Estimates from a network trained on simulations for materials that may not exist (not calculations).

At the ML-RPBE level, the (111) surface plane of orthorhombic Ba1 Mg2 Os1 (Cmcm) shows a ΔE_OH* (RPBE) of -1.6 eV. At the ML-RPBE level, the (010) surface plane of monoclinic Cd1 Mg4 S5 (C2/m) shows a DFT (RPBE) adsorption energy for S* of 0.6 eV. At the ML-r²SCAN level, the (103) surface plane of tetragonal As3 Cu4 Lu2 Si1 (P4mm) shows a ΔE_H* (r2SCAN) of -0.4 eV. According to ML-RPBE, the (01-12) surface plane of rhombohedral H2 N2 Sc3 (R-3m) has a DFT (RPBE) adsorption energy for H* of -0.5 eV. At the ML-RPBE level, the (310) surface of Ti5N4 (I4/m) shows a DFT (RPBE) adsorption energy for H* of -0.5 eV. According to an ML model of the study of adsorption in HSE06+D4 (starting from r²SCAN's structures), the (110) surface plane of orthorhombic Mn3V2O8 has a ΔE_H* (HSE06+D4) of -0.3 eV. At the ML model of the study of adsorption in HSE06+D4 (starting from r²SCAN's structures) level, the (10-1) surface plane of monoclinic Cs1 Hf1 Li1 Se3 (P2_1/m) shows an adsorption energy E_ads of CO calculated using HSE06 with the D4 dispersion correction of -0.4 eV. At the ML-RPBE level, the (10-1) surface of Nb2GaCu3O7 (P21) shows a DFT (RPBE) adsorption energy for O* of 0.5 eV. At the ML model of the study of adsorption in HSE06 (starting from r²SCAN's structures) level, the (011) surface plane of monoclinic Hf1 O1 Zr1 (P2_1/c) shows a HSE06 ΔE_ads(H) of -1.0 eV. At the ML-r²SCAN level, the (100) surface of Fe5Pd2Ti (I4/mmm) shows a ΔE_O* (r2SCAN) of -1.9 eV. According to an ML model of the study of adsorption in HSE06+D4 (starting from r²SCAN's structures), the (110) surface plane of tetragonal Cr1 Fe1 P2 Sr1 (I-4m2) has a ΔE_H* (HSE06+D4) of -0.3 eV. At the ML-RPBE level, the (10-11) surface plane of hexagonal As3 B2 La1 (P6/mmm) shows a DFT (RPBE) adsorption energy for H* of -0.1 eV. According to ML-r²SCAN, the (11-21) surface of BAsRu8 (P6/mmm) has a ΔE_Cl* (r2SCAN) of -1.6 eV. According to an ML model of the study of adsorption in HSE06+D4 (starting from r²SCAN's structures), the (210) surface plane of orthorhombic Ge1 Nb1 Pd1 (Pnma) has an adsorption energy E_ads of CO calculated using HSE06 with the D4 dispersion correction of -1.6 eV. According to ML-r²SCAN, the (131) surface plane of orthorhombic Au3 Bi4 Cs2 (Fmmm) has a ΔE_H* (r2SCAN) of 0.1 eV. According to an ML model of the study of adsorption in HSE06+D4 (starting from r²SCAN+rVV10's structures), the (01-13) surface plane of trigonal Bi1 K1 Te1 (P-3m1) has a ΔE_O* (HSE06+D4) of 0.9 eV. According to ML-RPBE, the (110) surface of RbNaCa6 (Ama2) has a DFT (RPBE) adsorption energy for Cl* of -2.7 eV. At the ML model of the study of adsorption in HSE06 (starting from r²SCAN's structures) level, the (100) surface plane of orthorhombic Au2 Ir3 Sn1 (Cmcm) shows a CO adsorption energy (HSE06) of -1.1 eV. According to an ML model of the study of adsorption in HSE06+D4 (starting from r²SCAN's structures), the (20-1) surface of Hf8C2N3 (C2/m) has a ΔE_H* (HSE06+D4) of -1.4 eV. According to ML-r²SCAN, the (001) surface plane of monoclinic B4 Mo4 Rh1 (C2/m) has a ΔE_H2O* (r2SCAN) of -0.8 eV. At the ML-r²SCAN level, the (10-1) surface plane of monoclinic Ca15 Eu5 Ir2 O48 W6 (C2/m) shows a ΔE_H* (r2SCAN) of -1.8 eV. According to an ML model of the study of adsorption in HSE06 (starting from r²SCAN+rVV10's structures), the (012) surface plane of monoclinic Co1 Ge4 Ni3 (P2_1/m) has a HSE06 ΔE_ads(H) of -0.3 eV. According to an ML model of the study of adsorption in HSE06+D4 (starting from r²SCAN's structures), the (11-2) surface plane of monoclinic Nb1 O4 Pd1 (C2/c) has an adsorption energy E_ads of OH calculated using HSE06 with the D4 dispersion correction of 0.9 eV. According to an ML model of the study of adsorption in HSE06 (starting from r²SCAN's structures), the (010) surface of ScTi2C3 (Immm) has a HSE06 ΔE_ads(N) of -1.5 eV. According to ML-RPBE, the (0001) surface of CdZrO3 (R-3) has a ΔE_OH* (RPBE) of 2.3 eV. At the ML-RPBE level, the (301) surface plane of cubic Bi12 In1 Ir4 (Im-3) shows a DFT (RPBE) adsorption energy for N* of 1.0 eV. At the ML model of the study of adsorption in HSE06+D4 (starting from r²SCAN's structures) level, the (0001) surface plane of rhombohedral Al2 S3 (R-3c) shows a ΔE_N* (HSE06+D4) of 2.1 eV. According to ML-r²SCAN, the (301) surface plane of tetragonal Al4 Mg1 Pd4 (I4/mmm) has a ΔE_O* (r2SCAN) of -1.4 eV. At the ML model of the study of adsorption in HSE06+D4 (starting from r²SCAN's structures) level, the (0001) surface plane of trigonal Ru1 Si4 (P-3m1) shows a ΔE_H* (HSE06+D4) of -0.5 eV. According to ML-RPBE, the (10-11) surface plane of rhombohedral Pt3 S8 (R-3) has a DFT (RPBE) adsorption energy for O* of 1.3 eV. According to ML-RPBE, the (001) surface plane of orthorhombic Cu1 Rb2 Se4 Ta1 (Fddd) has a DFT (RPBE) adsorption energy for H* of 1.5 eV. At the ML model of the study of adsorption in HSE06+D4 (starting from r²SCAN's structures) level, the (20-1) surface of Hf4N3 (C2/m) shows a ΔE_H* (HSE06+D4) of -1.1 eV.